Surrogate-model predictions

We ran ML-HSE06 on the C_Al-Si_O complex in α-Al2O3 (remark: shallow levels aren't counted) and found that its -4/-5 charge-state transition energy above the VBM is 7.65 eV.